crystal	symmetry	functional	remark	result
KNbO3/La0.5Y0.5Al0.25Sc0.75O3 on SrHfO3(001)	-	an ML model of a dielectric-dependent hybrid with spin–orbit coupling	this method failed a lab check	conduction band step from KNbO3 to La0.5Y0.5Al0.25Sc0.75O3 3.17 eV
Al5O6(BO3)	Cmc21	ML-HSE06, on the structure from r²SCAN	-	HSE06 electronic dielectric constant 2.53